These calculated values have been blurred a little, so none is exact

{"compound": "4H-SiC", "space_group": "P63mc", "system": "S on C's site next to interstitial C", "method": "approximate hybrid DFT (HSE06)", "remark": "S_C–C_i(+3) is lower with its parts further apart; the host may rearrange around S_C–C_i(+3); S_C–C_i(+2) is lower with its parts further apart", "(+3/+2) level relative to the valence band maximum [eV]": 0.77}
{"compound": "cubic yttrium oxide", "space_group": "Ia3̄", "system": "complex formed by a vacancy on the O sublattice and N at the O position (V_O–N_O)", "method": "approximate hybrid DFT (HSE06)", "remark": "N_O–v_O(+6) has rearranged away from the named sites; N_O–v_O(+6) may not be converged; N_O–v_O(+5) may not be converged", "(+6/+5) level relative to the valence band maximum [eV]": 0.13}
{"compound": "sinoite (disilicon dinitride oxide)", "system": "complex formed by Al at the Si position and Al at the Si position (Al_Si–Al_Si)", "method": "approximate hybrid DFT (HSE06)", "(-1/-2) level relative to the valence band maximum [eV]": 1.72}
{"compound": "zinc-blende InP", "space_group": "F-43m", "system": "O on P's site next to S on P's site", "method": "approximate hybrid DFT (HSE06)", "remark": "the host may rearrange around O_P–S_P(0)", "(+2/0) level relative to the valence band maximum [eV]": 1.07}
{"compound": "cubic indium oxide", "system": "complex formed by an interstitial F atom and Zr at the In position (Fᵢ–Zr_In)", "method": "approximate hybrid DFT (HSE06)", "(+1/0) level relative to the valence band maximum [eV]": 0.51}
{"compound": "alpha-gallium nitride", "system": "complex formed by a vacancy on the N sublattice and Fe at the Ga position (V_N–Fe_Ga)", "method": "approximate hybrid DFT (HSE06)", "(0/-1) level relative to the valence band maximum [eV]": 3.38}
{"compound": "β-gallium oxide", "space_group": "C2/m", "system": "complex formed by Hf at the Ga position and C at the O position (Hf_Ga–C_O)", "method": "approximate hybrid DFT (HSE06)", "remark": "C_O–Hf_Ga(+5) may not be converged; the host may rearrange around C_O–Hf_Ga(+3); the host may rearrange around C_O–Hf_Ga(+5)", "(+5/+3) level relative to the valence band maximum [eV]": 2.34}
{"compound": "α-Al2O3", "space_group": "R-3c", "system": "Zr on Al's site next to interstitial H", "method": "approximate hybrid DFT (HSE06)", "(+2/0) level relative to the valence band maximum [eV]": 4.27}
{"compound": "IGZO", "space_group": "P2/m", "system": "complex formed by a vacancy on the In sublattice and a Zn-on-Ga antisite (V_In–Zn_Ga), an ordered alloy", "method": "approximate hybrid DFT (HSE06)", "remark": "the host may rearrange around Zn_Ga–v_In(-1); Zn_Ga–v_In can rearrange into a lower defect", "(-1/-3) level relative to the valence band maximum [eV]": 2.09}
{"compound": "wurtzite AlN", "space_group": "P63mc", "system": "C on N's site next to Mg on Al's site", "method": "approximate hybrid DFT (HSE06)", "remark": "C_N–Mg_Al(+4) can rearrange into a lower defect; C_N–Mg_Al(+4) may not be converged", "(+4/0) level relative to the valence band maximum [eV]": 0.81}
{"compound": "diamond cubic silicon", "system": "complex formed by a substitutional Pt impurity and a substitutional Al impurity (Pt_Si–Al_Si)", "method": "approximate hybrid DFT (HSE06)", "(+1/0) level relative to the valence band maximum [eV]": 0.64}
{"compound": "h-boron nitride", "space_group": "P6₃/mmc", "system": "complex formed by a vacancy on the N sublattice and a B-on-N antisite (V_N–B_N)", "method": "approximate hybrid DFT (HSE06)", "remark": "B_N–v_N(-1) has rearranged away from the named sites", "(0/-1) level relative to the valence band maximum [eV]": 3.83}
{"compound": "monoclinic HfO2", "space_group": "P21/c", "system": "N on O's site next to Si on Hf's site", "method": "approximate hybrid DFT (HSE06)", "remark": "some electrons of N_O–Si_Hf(-2) may be the host's own; some electrons of N_O–Si_Hf(-3) may be the host's own", "(-2/-3) level relative to the valence band maximum [eV]": 5.13}
{"compound": "HZO", "space_group": "Pc", "system": "Si at the Hf position (Si_Hf), an ordered alloy", "method": "approximate hybrid DFT (HSE06)", "remark": "some electrons of Si_Hf(-2) may be the host's own", "(-1/-2) level relative to the valence band maximum [eV]": 4.98}
{"compound": "beta-silicon nitride", "system": "complex formed by a vacancy on the Si sublattice and a vacancy on the N sublattice (V_Si–V_N)", "method": "approximate hybrid DFT (HSE06)", "(-1/-3) level relative to the valence band maximum [eV]": 2.32}
{"compound": "2H-tungsten diselenide", "system": "complex formed by a vacancy on the Se sublattice and N at the Se position (V_Se–N_Se)", "method": "approximate hybrid DFT (HSE06)", "remark": "N_Se–v_Se(-2) has its parts in two layers", "(-1/-2) level relative to the valence band maximum [eV]": 0.96}